ML-r2SCAN+rVV10 with HSE06 band edges predicts that bismuth vanadate (010) [C2/c] on zinc telluride (100) [F4̄3m] has a conduction band offset (BiVO₄ relative to ZnTe) of -1.62 eV.
ML-r2SCAN shifted to the HSE06 gap predicts that cubic CuGaSb₄Se₈ [F4̄3m, No. 216] has a linear absorption coefficient (direct transitions, 589 nm) of 30.5 per μm.
ML-r2SCAN+U+rVV10 shifted to the HSE06 gap gives orthorhombic TiOF [Pmmn, No. 59] a birefringence in the long-wavelength limit of 0.204.
ML-r²SCAN predicts that monoclinic Cs₃RbIrO₄ [P2₁, No. 4] has a mdh* of 15.1 mₑ.
ML-r²SCAN gives orthorhombic ZrMn₃SnPt₁₄ [Ibam, No. 72] a daylight transmission at 10 nm thickness of 15.2 %.
ML-r²SCAN predicts that Ce4PuO10 [Pbam] has an electron effective mass along c of 15.2 mₑ.
ML-r²SCAN gives K2La3Cr4RuO20 [P21] an electron effective mass along c of 15.6 mₑ.
ML-r²SCAN gives monoclinic Mg₂Mn₂CoNi₃Ge₄ [P2/m, No. 10] an average volume per atom of 14.2 Å³ per atom.
ML-r2SCAN+rVV10 predicts that a cobalt(0001) coating on hafnium oxide (100) (polar orthorhombic hafnia type) (remark: this method failed a lab check) has an angle of contact of 116 degrees.
ML-r²SCAN gives trigonal KTlSeF₆ [P312, No. 149] a ρ of 4.12 g/cm^3.
ML-r²SCAN predicts that orthorhombic Mn₂Fe₁₀Co₅Sn₈IrPd₆ [Fddd, No. 70] has a spin polarization of the density of states at the Fermi level of -29 %.
ML-r²SCAN predicts that tetragonal Y₂MnO₄(BiO₄) [I4̄m2, No. 119] has a net spin moment of 0.000 μ_B/atom.